Estimated by a model fitted to DFT

ML-predicted hybrid DFT (HSE06) run on 2H-MoS2 (P63/mmc), Li on Mo's site next to Mg on Mo's site (remark: shallow levels aren't counted) finished: charge-state transition level (−/2−) under the CBM = 0.64 eV
surrogate hybrid DFT (HSE06) run on 4H-SiC, silver dopant on a carbon site adjacent to a vanadium dopant on a silicon site (remark: shallow levels aren't counted) finished: charge-state transition level (2−/3−) referenced to the VBM = 3.02 eV
estimated hybrid DFT (HSE06) run on rhombohedral LaAlO3 (R-3c), Al on La's site next to Zr on La's site finished: association energy (Fermi energy at the valence band edge, > 0 is attractive) = 0.11 eV
estimated DFT (r2SCAN) run on ZnSe (F-43m), Hf migration by the vacancy mechanism, zinc-blende, on Zn's site, paired with a vacancy of Zn, charge 0 finished: migration barrier = 1.65 eV
ML-estimated hybrid DFT (HSE06) run on HfSiO4 (I41/amd), Fe on Hf's site next to N on O's site (remark: shallow levels aren't counted) finished: charge-state transition level (3+/2+) referenced to the VBM = 1.2 eV
ML-estimated hybrid DFT (HSE06) run on diamond-cubic Ge (Fd-3m), N on Ge's site next to interstitial F (remark: shallow levels aren't counted) finished: charge-state transition level (0/2−) under the CBM = 0 eV
surrogate hybrid DFT (HSE06) run on zinc-blende AlAs (F-43m), silver–nitrogen complex (Ag_Al–N_As) finished: association energy (neutral pair from neutral constituents, > 0 is attractive) = 0.58 eV
estimated hybrid DFT (HSE06) run on zinc-blende GaAs, copper–nitrogen complex (Cu_Ga–N_i) (remark: shallow levels aren't counted) finished: charge-state transition level (0/−) referenced to the VBM = 0.23 eV
surrogate hybrid DFT (HSE06) run on α-Al2O3 (R-3c), lithium–lithium complex (Li_Al–Li_i) finished: association energy (Li_Al• + Li_i• -> (Li_Al-Li_i)••, > 0 is attractive) = 0.31 eV
surrogate DFT (r2SCAN) run on TiO2 (I41/amd), Si migration by the interstitial mechanism, anatase, charge +2 finished: migration barrier = 1.26 eV
estimated hybrid DFT (HSE06) run on zinc-blende GaP (F-43m), silver–beryllium complex (Ag_Ga–Be_i) finished: association energy (Ag_Ga′ + Be_i•• -> (Ag_Ga-Be_i)•, > 0 is attractive) = 1.41 eV
ML-estimated hybrid DFT (HSE06) run on diamond cubic Si, cadmium–nitrogen complex (Cd_Si–N_Si) (remark: shallow levels aren't counted) finished: charge-state transition level (+/0) referenced to the VBM = 0.1 eV
surrogate hybrid DFT (HSE06) run on quartz (SiO2) (P3_221), vacancy–carbon complex (V_Si–C_i) finished: association energy (V_Si′′ + C_i× -> (V_Si-C_i)′′, > 0 is attractive) = 5.58 eV
estimated hybrid DFT (HSE06) run on bixbyite Sc2O3 (Ia-3), sulfur diffusing interstitially, doubly positive finished: migration barrier = 1.75 eV
ML-hybrid DFT (HSE06) run on monoclinic ZrHfO4 (Pc), lithium–scandium complex (Li_Hf–Sc_Hf), an ordered alloy finished: association energy (Li_Hf× + Sc_Hf′ -> (Li_Hf-Sc_Hf)′, > 0 is attractive) = 0.58 eV
ML-estimated hybrid DFT (HSE06) run on monoclinic ZrO2 (P2_1/c), hafnium–iron complex (Hf_Zr–Fe_i) (remark: shallow levels aren't counted) finished: charge-state transition level (2+/+) referenced to the VBM = 2.27 eV